Properties predicted by machine learning for real and hypothetical materials.

Gd3Be2BiAs12O31 (C2221); ML-r2SCAN; lattice contribution to the thermal conductivity at room temperature (directional average, single isotope per element, r2SCAN + BTE): 1.2 W/(m·K)
P63/mmc BN(0001) on P42/mnm GeO2(100), fit 2; ML-r2SCAN+rVV10 with HSE06 band edges; hole barrier from BN into GeO2: 2.9 eV
KPbBrF2 (P1); an ML model of an optimally tuned hybrid with spin-orbit coupling; predicted band-gap energy: 5.6 eV
BeSc3N4(100) (Pm-3m, #221); ML-BEEF-vdW, on RPBE's structures; H adsorption energy (BEEF-vdW): -1.4 eV
BaMg5As4 (P-3m1, #164), Na atom occupying a Ba lattice site (NaBa); ML-r2SCAN with HSE06 band edges (remark: further charges may be stable); acceptor ionization energy (−1/0): 0.0 eV
cubic NiMnSb(110) on top of cubic BSb(100); ML-r2SCAN+rVV10 (remark: this method failed a lab check); work of separation W_sep: 1.9 J m-2
KLiLaTaO5(101) (P4/nmm, #129); ML-r2SCAN; ionization potential: 4.7 eV
Ca2NiRhO6 (P21/c); ML-r2SCAN+U; bulk modulus B: 155 GPa
amorphous W87Si13; ML-r2SCAN (remark: a learned potential made the glass; the modulus is about 15% above a fully relaxed glass's); Young's modulus: 232 GPa
Ra2YOsO6 (Fm-3m, #225); ML-r2SCAN+U; elastic shear modulus: 84 GPa
MnSnBr4(201) (C2/m, #12), from the bulk band edges; ML-HSE06; ionization potential: 6.5 eV
Cu(001) on NaF(110) (rock salt structure); ML-r2SCAN+rVV10 with HSE06 band edges; n-SBH: 3.4 eV
Ag2In2Se3S (C2, #5), Mg atom occupying an In lattice site (MgIn); ML-DD-RSH-CAM (remark: further charges may be stable); acceptor ionization energy (−1/0): 0.1 eV
ZnHf(SO4)3 (R3c, #161); ML-r2SCAN (remark: without LO-TO splitting); highest optical phonon frequency at Γ: 1352 cm^-1
CaSrF5 (C2/c, #15); ML-r2SCAN and HSE06; electronic part of the relative permittivity (ε_el): 2.4
SmMoN3 (P2_1/m, #11), Mo antisite on the Sm site (MoSm); ML-HSE06 (remark: further charges may be stable; 4f levels left out); trap level E_t − E_v (0/+1): 1.8 eV